# Learned estimates of DFT results for materials that may not exist

According to ML-r2SCANh, Pb₂Sn₅O₁₄ (P4₂/mnm) has a static permittivity of 12.5.
According to ML-r2SCAN, KYPdO₃ (C2/m) has a static permittivity of 12.3.
At the ML-r2SCAN level, Na₃LiZn₂F₈ (P2₁/c) shows a static permittivity of 8.5.
At the ML-r2SCAN+rVV10 and HSE06 level, CGT (R3̄) shows a static permittivity of 13.7.